Estimated by a model fitted to DFT

[ML-HSE06] α-quartz SiO2, K_Si substitution next to a copper atom at an interstitial site: binding energy (positive if they attract) (K_Si(-1) + Cu_i(+1) → K_Si–Cu_i(0)) = 3.01 eV
[ML-HSE06] monoclinic Ga2O3, nearest-neighbour configuration of the Ga_i defect and the Ga interstitial: complex binding energy, Ga_i(+3) + Ga_i(+3) → Ga_i–Ga_i(+6) = -2.08 eV
[surrogate HSE06] silicon, As on Si's site next to interstitial Na: binding energy of the neutral pair = 0.09 eV
[estimated HSE06] α-Al2O3, Cl_O-W_Al pair: binding energy of the complex formed via Cl_O(-1) + W_Al(-2) → Cl_O–W_Al(-3) = 2.2 eV
[ML-predicted HSE06] hexagonal La2O3 [P-3m1], Li on La's site next to interstitial Be: binding energy of the complex formed via Li_La(-2) + Be_i(0) → Li_La–Be_i(-2) = 0.49 eV
[estimated HSE06] Hf0.5Zr0.5O2 in hafnia's polar orthorhombic form, with Hf and Zr in alternate (001) planes, Zr vacancy beside a P_O substitution: fixed-charge binding energy (q = -1) = 4.57 eV
[estimated HSE06] wurtzite AlN, Ge at a site normally held by Al directly beside Re at a site normally held by Al: defect-pair binding energy for Ge_Al(+1) + Re_Al(-1) → Ge_Al–Re_Al(0) = 0.65 eV
[ML-HSE] GaAs, nickel interstitial neighboring a vanadium interstitial: binding energy (positive if bound) for (Ni_i–vanadium_i)^2+ from Ni_i^0 + vanadium_i^2+ = 0.22 eV
[ML-estimated HSE06] HfO2 [Pca21], Ca_Hf substitutional defect and an interstitial C atom side by side: binding energy with pair and constituents neutral = 5.3 eV
[ML-estimated HSE06] zinc-blende GaP [F-43m], nearest-neighbor pair of a N_P substitution and a manganese atom occupying a gallium site: equilibrium binding energy at the valence band's top = 0.37 eV
[surrogate HSE06] zinc-blende InP, one B atom in place of a host In atom with one Ga atom in place of a host P atom as its nearest neighbour: binding energy (positive if they attract) (B_In(0) + Ga_P(+1) → B_In–Ga_P(+1)) = 0.77 eV
[estimated HSE06] 4H-SiC, Al_C-N_i pair: neutral-state association energy = 1.41 eV
[estimated HSE06] wurtzite GaN, single C atom replacing N and Y at a site normally held by Ga on neighbouring sites: binding energy (positive if they attract) (C_N(-1) + Y_Ga(0) → C_N–Y_Ga(-1)) = -0.43 eV
[ML-predicted HSE06] zinc-blende ZnSe [F-43m], Ge on Zn's site next to Li on Zn's site: energy lowering upon pairing, Ge_Zn(0) + Li_Zn(-1) → Ge_Zn–Li_Zn(-1) = 0.14 eV
[ML-predicted HSE06] monoclinic ZrO2, nearest-neighbour configuration of Sn substituting for Zr and a single Cl atom replacing O: binding energy of the -1 complex = 0.87 eV
[ML-estimated HSE06] diamond-cubic Ge, Mg occupying one Ge site adjacent to In on the Ge sublattice: binding energy for In_Ge(-1) + Mg_Ge(-2) + h⁺ → In_Ge–Mg_Ge(-2) = -0.25 eV
[ML-HSE06] zinc-blende ZnS, Te on S's site next to interstitial Li: E_B (neutral) = 0.2 eV
[surrogate HSE06] α-SnO, La on Sn's site next to Mo on Sn's site: binding energy (positive if they attract) (La_Sn(-1) + Mo_Sn(+2) → La_Sn–Mo_Sn(+1)) = 0.65 eV
[surrogate HSE06] cuprite Cu2O, K at a site normally held by Cu immediately neighbouring N on the O sublattice: binding energy (attraction positive) for K_Cu(0) + N_O(0) → K_Cu–N_O(0) = 0.05 eV
[ML-predicted HSE06] tetragonal SrTiO3 [I4/mcm], nearest-neighbor pair of an extra, interstitial H atom and an extra, interstitial Co atom: energy gain upon Co_i(+1) + H_i(+1) → Co_i–H_i(+2) = 0.04 eV
[surrogate HSE06] wurtzite ZnO, Mn_Zn substitution beside Hf replacing a Zn atom: binding energy when E_F lies at the valence band's top = -0.91 eV
[ML-estimated HSE06] zinc-blende AlAs [F-43m], Ge at an Al site paired with a Ni_i interstitial: neutral binding energy = 0.08 eV
[ML-HSE06] zinc-blende GaSb, B_Ga-H_i complex: binding energy (positive if they attract) (Fermi level at the conduction band's bottom) = 0.74 eV
[ML-HSE06] rutile TiO2, complex of a Ge atom occupying a Ti site and interstitial Mn: binding energy for E_F pinned at mid-gap = 0.16 eV